Formula	Theory	Remark	n-SBH [eV]
YRh5 on AlGaN2(000-1)	ML-r2SCAN with HSE06 band edges	this method failed a lab check	1.69